These calculated values have been blurred a little, so none is exact

| Compound | Symmetry | Case | Theory | Remark | Result |
|---|---|---|---|---|---|
| gallium mononitride | - | interstitial F atom next to Sc substituting for Ga | approximate HSE06 | Sc_Ga–F_i can rearrange into a lower defect; F_i can rearrange into a lower defect | pair binding energy for Sc_Ga^0 + F_i^1- → (Sc_Ga-F_i)^1- (isolated defects minus complex) 0.88 eV |
| HfZrO4 | Pc | W on Hf's site next to a vacancy of Zr, an ordered alloy | approximate HSE06 | v_Zr can rearrange into a lower defect; a level of W_Hf–v_Zr may be missing | pair binding energy for W_Hf^2+ + V_Zr^4- → (W_Hf-V_Zr)^2- (isolated defects minus complex) 1.21 eV |
| monoclinic hafnium(IV) oxide | P21/c | Sr substituting for Hf next to N substituting for O | approximate HSE06 | N_O–Sr_Hf(0) has rearranged away from the named sites; the host may rearrange around N_O–Sr_Hf(0) | pair binding energy for N_O^2+ + Sr_Hf^2- → (N_O-Sr_Hf)^0 (isolated defects minus complex) 1.6 eV |
| β-gallium sesquioxide | - | Zr substituting for Ga next to In substituting for Ga | approximate HSE06 | - | pair binding energy for Fermi energy at the conduction band edge (isolated defects minus complex) 0.12 eV |
| sapphire (aluminum(III) oxide) | - | Zr substituting for Al next to Mg substituting for Al | approximate HSE06 | - | pair binding energy for Mg_Al^1- + Zr_Al^1- → (Mg_Al-Zr_Al)^2- (isolated defects minus complex) -0.5 eV |
| 4H-carborundum | P63mc | Sc substituting for Si next to Cl substituting for C | approximate HSE06 | - | pair binding energy for Cl_C^1- + Sc_Si^1- → (Cl_C-Sc_Si)^2- (isolated defects minus complex) 1.02 eV |
| baddeleyite (zirconium(IV) oxide) | - | Si substituting for Zr next to Si substituting for Zr | approximate HSE06 | some electrons of Si_Zr–Si_Zr(-2) may be the host's own | pair binding energy for Si_Zr^1- + Si_Zr^1- → (Si_Zr-Si_Zr)^2- (isolated defects minus complex) 1.32 eV |